Surrogate-model predictions

formula & functional & remark & interface separation energy [J/m2] \\
\hline
lanthanum tristannide (110)/thulium (0001) interface & surrogate r2SCAN+rVV10 & - & 2.5 \\
gallium antimonide (110)/Sr$_{3}$P$_{4}$ (110) interface & surrogate r2SCAN+rVV10 & - & 0.8 \\
rhodium (100)/lithium telluride (111) interface & surrogate r2SCAN+rVV10 & this method failed a lab check: work of separation & 1.5 \\
protactinium (110)/YGa$_{2}$ (0001) interface & surrogate r2SCAN+rVV10 & - & 2.9 \\